TiRe on ZnTe(110) | ML-DFT (r2SCAN) | interface energy 0.68 J/m²
HfC in contact with InP(001) | ML-DFT (r2SCAN) | interface energy 0.62 J/m²
FeB4 in contact with c-BN(001) | ML-DFT (r2SCAN) | interface energy 4.08 J/m²
HfPt3 in contact with AlSb(001) | ML-DFT (r2SCAN) | interface energy 0.49 J/m²
WGe2 in contact with Si(111), with H segregated at the interface | ML-DFT (r2SCAN) | interface energy 1.06 J/m²
NbCr2 in contact with CdS(000-1) | ML-DFT (r2SCAN) | interface energy 0.09 J/m²
PdSi in contact with CdZnTe2(001) | ML-DFT (r2SCAN) | interface energy 0.68 J/m²
K on β-Ga2O3(100) | ML-DFT (r2SCAN) | interface energy -1.24 J/m²
Nb3Rh on InGaP2(001) | ML-DFT (r2SCAN) | interface energy -0.07 J/m²
Ru2Si in contact with Ge(001) | ML-DFT (r2SCAN) | interface energy 0.80 J/m²
ZrPd3 in contact with Si(001), with Ag segregated at the interface | ML-DFT (r2SCAN) | interface energy 0.87 J/m²
PdSn3 in contact with ZnO(000-1) | ML-DFT (r2SCAN) | interface energy 0.88 J/m²
Ag on 6H-SiC(000-1) | ML-DFT (r2SCAN) | interface energy 2.08 J/m²
SrVO3 in contact with 4H-SiC(0001) | ML-DFT (r2SCAN) | interface energy -1.94 J/m²
Zr2Ga in contact with ZnSe(001) | ML-DFT (r2SCAN) | interface energy -0.33 J/m²
Rh2Si in contact with Ga2AsSb(001) | ML-DFT (r2SCAN) | interface energy 0.80 J/m²